Surrogate-model predictions for known or invented materials (not first-principles results).

Within ML-DFT (r2SCAN), Mg3NiNb8 (R-3) is found to have a plasma frequency of 3.07 eV. Ba3Mg9Al2Ga4 (Pnma) was studied in ML-DFT (r2SCAN), where its formation energy equals -0.24 eV per atom. non-crystalline Sb19Ge12Si7Se62 was studied in ML-r²SCAN+D3 (remark: a learned potential made the glass), where its estimated gap without tail states equals 1.80 eV. Within ML-r²SCAN+rVV10, a film of orthorhombic LaScO3(001) on tetragonal Bi2O2Se(103) (remark: this method failed a lab check) is found to have a work of separation of 1.34 J/m². Within ML-r²SCAN+rVV10, monolayer PtTe2 on Sn(101) is found to have a unrelaxed work of separation of 0.53 J/m². KRbNbOF5 (Pna21) was studied in ML-DFT (r2SCAN), where its static dielectric constant equals 6.23. the β-AlInO3–β-Al0.75In0.5Ga0.75O3 heterointerface, coherently strained to (001)-oriented β-Al0.5Ga1.5O3 was studied in an ML model of a dielectric-dependent hybrid + SOC (remark: this method failed a lab check), where its hole barrier from the first layer into the second equals 0.04 eV. RhBi2 deposited on CdSe(0001) was studied in ML-r²SCAN with HSE06 band edges (remark: this method failed a lab check), where its electron barrier equals -0.06 eV. A (1 -3 2) slab of LiAuPb2I6 (P1) was studied in ML-DFT (r2SCAN), where its surface energy equals 0.10 J/m². Within ML-r²SCAN+rVV10, monolayer PtS2 on a Hf(10-10) electrode is found to have a unrelaxed work of separation of 6.37 J/m². A (0001) slab of Be8Ru (R-3) was studied in ML-r²SCAN+rVV10, where its work function equals 4.96 eV. Within ML-DFT (r2SCAN), a (1 1 0) slab of Rb2Cd2Si2O7 (C2/c) is found to have an ionization energy of 4.91 eV. Within ML-r²SCAN with HSE06 band edges, an As-on-Si antisite defect (As(Si)) in magnesium silicon arsenide (I-42d) (remark: further charges may be stable) is found to have a transition level above valence band (0/-1) of 1.58 eV. Within ML-hybrid DFT (HSE06), Bi2ThOs4Si2P2 (I4/mmm) is found to have an estimated band gap of 0.00 eV. non-crystalline 56.1TeO2-14.6Bi2O3-12.7Al2O3-16.6GeO2 (mol%) was studied in ML-r²SCAN+rVV10 (remark: a learned potential made the glass), where its formation energy equals -1.61 eV/atom. the rhombohedral MoS2(0001)/rhombohedral LaAlO3(10-14) heterojunction was studied in ML-r²SCAN+rVV10 with HSE06 band edges, where its valence offset (film less substrate) equals 1.92 eV. Within ML-DFT (r2SCAN), Zn3AlAsSe3 (C2221) is found to have an electronic permittivity by r2SCAN of 6.93. A substitutional As impurity at the S site (As(S)) in zinc thioaluminate (Fd-3m) (Δμ at the growth limit of lowest defect ΔHf) was studied in ML-r²SCAN with HSE06 band edges (remark: further charges may be stable), where its formation energy with Fermi level in mid gap equals 1.47 eV. Within ML-DFT (r2SCAN), Li3Ag2RhGa4Co2O12 (C2/m) is found to have an estimated band gap of 0.94 eV. A neutral missing Sn atom (v(Sn)) in Sn3Si2N4 (C2/c) (under tin-rich conditions) was studied in ML-r²SCAN+rVV10, where its formation energy equals 1.15 eV. Lu3SeS2 (P-3m1) was studied in ML-r²SCAN, quasi-harmonic to first order, where its mean linear thermal expansion at 300 K by r2SCAN equals 13.1 10⁻⁶/K. Within ML-r²SCAN+D3, non-crystalline Ga20Sb8Ge6S66 (remark: a learned potential made the glass) is found to have a formation energy of -0.42 eV/atom. A (2 0 -1) slab of Ti2RhIrAs2 (Pm) (from the bulk band edges) was studied in ML-DFT (r2SCAN), where its ionization energy equals 4.53 eV. Within ML-r²SCAN with HSE06 band edges, NiSb2 deposited on BeTe(110) (remark: this method failed a lab check) is found to have an electron barrier of 1.86 eV.